ML-r²SCAN gives tetragonal GaPdRhHf in I-4m2 a plasma frequency of 2.0 eV.